Machine-learning estimates, not calculations

1. α-quartz SiO2, Ca at a Si site next to Se on the O site: ML-HSE06 (remark: shallow levels aren't counted) thermodynamic +3/+2 level above the valence band 0.92 eV
2. 4H-SiC, K_i defect and Sc occupying one Si site on neighbouring sites: ML-predicted HSE06 (remark: shallow levels aren't counted) ε(+1/0) − E_V 0.15 eV
3. monoclinic HfO2 (P21/c), La occupying one Hf site adjacent to the Mn-on-Hf substitution: estimated HSE06 (remark: shallow levels aren't counted) energy of the -3/-4 transition above the valence band top 5.31 eV
4. bulk hexagonal BN, nearest-neighbour configuration of a single O atom replacing N and one Ga atom in place of a host N atom: ML-predicted HSE06 (remark: shallow levels aren't counted) +2/+1 ionization level above the VBM 0.9 eV